Estimates from a network trained on simulations for real and hypothetical materials

formula; symmetry; method; atomic volume [A^3/atom]
NbGaSeF; No. 156; ML-DFT (r2SCAN); 19
Fe5RhTi4; P4/mmm; ML-DFT (r2SCAN); 13